Surrogate-model predictions for real and hypothetical materials (not first-principles results):

[ML-r²SCAN+rVV10] Bi₂RhSnBa₂ (Amm2): interband imaginary permittivity ε″ at 5 eV = 6.93
[ML-DFT-r2SCAN] Pt₂IrRh (P4/nmm): interband imaginary permittivity ε″ at 5 eV = 4.33
[ML-DFT-r2SCAN] CaBiZn3 (Cmcm): interband imaginary permittivity ε″ at 5 eV = 5.62
[ML-DFT-r2SCAN] Pt₅ScP (P4/mmm): interband imaginary permittivity ε″ at 5 eV = 9.5
[ML-DFT-r2SCAN] RuGaHf₂ (P4/mmm): interband imaginary permittivity ε″ at 5 eV = 11.9
[ML-DFT-r2SCAN] TiUCuAu (P4mm): interband imaginary permittivity ε″ at 5 eV = 8.5
[ML-DFT-r2SCAN] Al₄Ta₄ZrHf₃ (P4/nmm): interband imaginary permittivity ε″ at 5 eV = 9.0
[ML-DFT-r2SCAN] HfSc₄SiC₂ (P6̄m2): interband imaginary permittivity ε″ at 5 eV = 7.38